Neural-network predictions for possibly hypothetical materials (not first-principles results).

Zr8NbSi7O32 (space group I-4)
functional: ML-r2SCAN shifted to the HSE06 gap
n_c(589 nm): 2.00

CaLiSb (space group P63mc)
functional: ML-r2SCAN+rVV10 shifted to the HSE06 gap
n_c(589 nm): 3.78

Ca2BiSnO6 (space group R3)
functional: ML-r2SCAN+U shifted to the HSE06 gap
n_c(589 nm): 2.23

EuBaIO6 (space group P312)
functional: ML-r2SCAN shifted to the HSE06 gap
n_c(589 nm): 1.76

In6Ag9Br3O8F8 (space group C2/c)
functional: ML-r2SCAN shifted to the HSE06 gap
n_c(589 nm): 2.10

Li2GeIBrCl2 (space group P-1)
functional: ML-r2SCAN+rVV10 shifted to the HSE06 gap
n_c(589 nm): 2.10

CdSO4 (space group Cmcm)
functional: ML-r2SCAN+U shifted to the HSE06 gap
n_c(589 nm): 1.68

Ba7Ti2Nb4O21 (space group R-3m)
functional: ML-r2SCAN shifted to the HSE06 gap
n_c(589 nm): 2.17

AgBi(SO4)2 (space group R-3)
functional: ML-r2SCAN shifted to the HSE06 gap + SOC
n_c(589 nm): 1.92

LiZnAg2AtO7 (space group I41/amd)
functional: ML-r2SCAN shifted to the HSE06 gap
n_c(589 nm): 2.82

ScBiTe3Se (space group Pnma)
functional: ML-r2SCAN+rVV10 shifted to the HSE06 gap
n_c(589 nm): 4.84

CsCo2F6 (space group Imma)
functional: ML-r2SCAN+U shifted to the HSE06 gap
n_c(589 nm): 1.68